Within ML-r²SCAN, Ru with Au in solid solution (600 K) is found to have a free energy of segregation to grain boundaries of -0.70 eV.
Within ML-r2SCAN+rVV10, a dilute Cr solute in Bi [R-3m] is found to have a heat of solution from its element of 1.63 eV.
The (001) surface of PbCr2SeO8 [Cmmm] (from the bulk band edges) was studied in ML-r2SCAN+U, where its ionization potential equals 5.70 eV.
Within ML-r2SCAN with HSE06 band edges, a F monovacancy (VF) in AgZnF5 [P-1] (remark: further charges may be stable) is found to have a transition level above valence band (0/-1) of 2.37 eV.
KLaCu2B2S6 [P-3] was studied in ML-HSE, where its electronic permittivity equals 4.41.
Within ML-r2SCAN+rVV10 with HSE06 band edges, rhombohedral SbI3 (0001) covered by trigonal MgCl2 (0001), fit 2 is found to have a valence offset (film less substrate) of -2.78 eV.
Within ML-HSE, Ra2O3 [Iba2] is found to have an electronic permittivity of 3.50.
Within ML-r²SCAN, ScPt6Sb [P4/mmm] is found to have a bulk modulus of 215 GPa.
Within ML-r²SCAN, BaAu2GaGe [I-4m2] is found to have a bulk modulus of 69 GPa.
Te on Cd's site in HgCd3Te4 [P-4m2] was studied in ML-r2SCAN+rVV10 with HSE06 band edges (remark: further charges may be stable), where its transition level above valence band (+1/0) equals 0.35 eV.
Ca5ScMg6 [Immm] was studied in ML-r²SCAN, where its plasma frequency equals 3.96 eV.
Mg2Al2Se5 [C2] was studied in ML-r2SCAN+rVV10, where its predicted band gap equals 2.74 eV.
TiAl(101) on B-ended MgB2(0001) (aluminium diboride structure) was studied in ML-r2SCAN+rVV10 (remark: this method failed a lab check), where its work of separation equals 5.57 J/m².
Within ML-r²SCAN, the (0001) surface of Ti3NbB4Au4 [P-62m] is found to have an adsorption energy of F by r2SCAN of 0.20 eV.
TaAl3 on AlGaSb2(001) was studied in ML-r²SCAN, where its interface energy equals 1.31 J/m².
glassy Hf0.49Co0.31B0.2 was studied in ML-r²SCAN (remark: a learned potential made the glass), where its density equals 12.20 g/cm³.